Machine-learning estimates, not calculations

Calculations on a MgF<sub>2</sub>(100)/AlAs(110) stack with surrogate r²SCAN+rVV10 yield an ideal work of separation (W<sub>sep</sub>) of 0.6 J/m^2.

Calculations on a BaNiF<sub>6</sub>(10-10)/Pr<sub>2</sub>O<sub>2</sub>S(0001) stack with surrogate r²SCAN+rVV10 yield an ideal work of separation (W<sub>sep</sub>) of 1.52 J/m^2.